Crystal, Symmetry, Functional, Remark, top zone-centre optical mode [1/cm]
Cs3Sr2Cl8, "P-1, No. 2", ML-r2SCAN+rVV10, without LO-TO splitting, 249
yttrium oxyfluoride, "Pmn21, No. 31", ML-r2SCAN+U, without LO-TO splitting, 574
Ac2BiSbSe2O12, "P4bm, No. 100", ML-r2SCAN+U, without LO-TO splitting, 833
MnIr5, "P2/m, No. 10", ML-r²SCAN, without LO-TO splitting, 232
Ge2S3, "Fdd2, No. 43", ML-r2SCAN+rVV10, without LO-TO splitting, 423
Mg2ZnAs2, P42mc, ML-r²SCAN, without LO-TO splitting, 302
Ag2ZnSiSeS3, Cm, ML-r2SCAN+rVV10, without LO-TO splitting, 503
LuTaO4, C2/c, ML-r²SCAN, without LO-TO splitting, 814